formula, symmetry, case, theory, remark, result
Cu₂MgGeTe₂Se₂, Fmm2, "Li-for-Mg substitution, in the growth that favours it most", ML-r2SCAN+rVV10 with HSE06 band edges, further charges may be stable, formation energy with Fermi level in mid gap 0.00 eV
ordered MgGeAs₁.₅P₀.₅, Cmc2₁, Ge antisite on the As site, "an ML model of the study of a defect (r2SCAN, against HSE06's band edges)", further charges may be stable, "defect's formation energy in mid-gap, under the growth that favours it 1.14 eV"
Ag₃TaSe₂S₂, Cmm2, "Se antisite on the S site, in the growth that favours it most", ML-r2SCAN+rVV10 with HSE06 band edges, further charges may be stable, formation energy with Fermi level in mid gap 0.06 eV
ordered In₀.₂₅Ga₀.₇₅P, P-43m, "Ga self-interstitial, in the growth that favours it most", ML-r2SCAN with HSE06 band edges, further charges may be stable, formation energy with Fermi level in mid gap 3.31 eV
Rb₂Bi₂(SeO₃)₃F₂, Cm, "Ba-for-Rb substitution, in the growth that favours it most", ML-r2SCAN with HSE06 band edges, further charges may be stable, formation energy with Fermi level in mid gap 0.39 eV
ordered Cd₀.₅Zn₀.₅Se, I-42d, "H interstitial defect, in the growth that favours it most", ML-r2SCAN+rVV10 with HSE06 band edges, further charges may be stable, formation energy with Fermi level in mid gap 1.68 eV
C₁₃H₂₂O₃, P2₁, O self-interstitial, "an ML model of the study of a defect (r2SCAN, against HSE06's band edges)", further charges may be stable, "defect's formation energy in mid-gap, under the growth that favours it 1.81 eV"
LaLuO3, Pnma, "Cl on O's site, in the growth that favours it most", ML-r2SCAN with HSE06 band edges, further charges may be stable, formation energy with Fermi level in mid gap 1.11 eV
C₃H₅LiO₂, P2₁/c, Mg-for-Li substitution, "an ML model of the study of a defect (r2SCAN+rVV10, against HSE06's band edges, with one trapped carrier's self-interaction removed)", further charges may be stable, "defect's formation energy in mid-gap, under the growth that favours it 1.53 eV"
LiBi3SiO7, P63, S on O's site, "an ML model of the study of a defect (r2SCAN, against HSE06's band edges, with one trapped carrier's self-interaction removed)", further charges may be stable, "defect's formation energy in mid-gap, under the growth that favours it 2.00 eV"
HfV₂O₇, Pa-3, "Cl-for-O substitution, in the growth that favours it most", ML-r2SCAN with HSE06 band edges, further charges may be stable, formation energy with Fermi level in mid gap 0.13 eV
YGaN₂, Pbca, H interstitial defect, "an ML model of the study of a defect (r2SCAN, against HSE06's band edges)", further charges may be stable, "defect's formation energy in mid-gap, under the growth that favours it 0.88 eV"
GeIr₂P₂, P3₂21, "Pt-for-P substitution, in the growth that favours it most", ML-r2SCAN with HSE06 band edges, further charges may be stable, formation energy with Fermi level in mid gap 2.02 eV
Ge₄(P₂S₆)₃, C2, "Br-for-S substitution, in the growth that favours it most", ML-r2SCAN+rVV10 with HSE06 band edges, further charges may be stable, formation energy with Fermi level in mid gap 1.28 eV
CuGe12Si16P3, P1, interstitial B, "an ML model of the study of a defect (r2SCAN, against HSE06's band edges)", further charges may be stable, "defect's formation energy in mid-gap, under the growth that favours it 3.12 eV"
RbTl₂GaF₆, P2₁/c, "Mg-for-Ga substitution, in the growth that favours it most", ML-r2SCAN with HSE06 band edges, further charges may be stable, formation energy with Fermi level in mid gap -0.40 eV
TeO₂, P2₁2₁2₁, H interstitial defect, "an ML model of the study of a defect (r2SCAN, against HSE06's band edges, with one trapped carrier's self-interaction removed)", further charges may be stable, "defect's formation energy in mid-gap, under the growth that favours it 0.54 eV"
Y₂Te₃, C2/m, Ni interstitial defect, "an ML model of the study of a defect (r2SCAN+rVV10, against HSE06's band edges)", further charges may be stable, "defect's formation energy in mid-gap, under the growth that favours it 0.86 eV"
Lu₂SiO₅, P2₁/c, "P-for-Si substitution, in the growth that favours it most", ML-r2SCAN with HSE06 band edges, further charges may be stable, formation energy with Fermi level in mid gap -0.21 eV
HgAl16Sn7O32, Pm, Sn vacancy, "an ML model of the study of a defect (r2SCAN, against HSE06's band edges, with one trapped carrier's self-interaction removed)", further charges may be stable, "defect's formation energy in mid-gap, under the growth that favours it 2.61 eV"
orthorhombic BaGe₂, -, "Ni-for-Ge substitution, in the growth that favours it most", ML-r2SCAN with HSE06 band edges, further charges may be stable, formation energy with Fermi level in mid gap 1.40 eV
ordered AgGaTe₀.₅Se₁.₅, C2, "H interstitial defect, in the growth that favours it most", ML-r2SCAN+rVV10 with HSE06 band edges, further charges may be stable, formation energy with Fermi level in mid gap 1.56 eV
Sb3AsS6, Pmc21, Ga on As's site, "an ML model of the study of a defect (r2SCAN+rVV10, against HSE06's band edges)", further charges may be stable, "defect's formation energy in mid-gap, under the growth that favours it 0.48 eV"
Al₂GeSe, I-42d, Ga-for-Se substitution, "an ML model of the study of a defect (r2SCAN, against HSE06's band edges)", further charges may be stable, "defect's formation energy in mid-gap, under the growth that favours it 1.39 eV"